Surrogate-model predictions

Formula  Symmetry  System  Method  Result
ferroelectric orthorhombic HfO2  -  Mg atom occupying a Hf site next to a Na_i interstitial  ML-estimated HSE06  binding energy (positive if they attract) (Fermi level at mid-gap) 1 eV
4H-SiC  -  P on Si's site next to Sn on C's site  estimated HSE06  binding energy for all-neutral constituents 0.54 eV
baddeleyite (ZrO2)  -  first-neighbour pair formed by Ti substituting for Zr and interstitial Be  ML-HSE06  binding energy of the neutral pair 1.39 eV
wurtzite GaN  -  W-on-Ga substitution next to substitutional Cl on the N site  estimated HSE06  binding energy at E_F = mid-gap -1.05 eV
CuAu-I ordered InGaAs2  P-4m2  substitutional Se on the As site immediately neighbouring N substituting for As, an ordered alloy  estimated HSE06  binding energy at E_F = the conduction band's bottom 0.02 eV
tetragonal SrTiO3  -  Be replacing a Sr atom next to a Li interstitial  surrogate HSE06  binding energy (attraction positive) for Be_Sr(0) + Li_i(+1) → Be_Sr–Li_i(+1) 0.5 eV
InGaZnO4  P2/m  nearest-neighbor pair of antimony replacing an indium atom and magnesium substituting for zinc, an ordered alloy  surrogate HSE06  neutral complex dissociation energy 0 eV
diamond-cubic Ge  Fd-3m  interstitial Be next to interstitial K  estimated HSE06  pair binding energy (Be_i(0) + K_i(+1) → Be_i–K_i(+1)) 0.46 eV
wurtzite AlN  -  K in place of one Al atom paired with a N interstitial  estimated HSE06  binding energy (positive if they attract) (K_Al(-2) + N_i(0) → K_Al–N_i(-2)) 0.78 eV
β-Ga2O3  -  one K atom in an interstitial position directly beside Ta substituting for Ga  ML-predicted HSE06  pair binding energy at total charge +2 -0.33 eV
zinc-blende GaAs  -  Li at a site normally held by Ga adjacent to one Li atom in an interstitial position  ML-HSE06  Fermi-level-dependent binding energy at mid-gap 0.97 eV
quartz-type GeO2  -  Cu interstitial paired with a H atom at an interstitial site  surrogate HSE06  binding energy for Cu_i(+1) + H_i(+1) → Cu_i–H_i(+2) -0.58 eV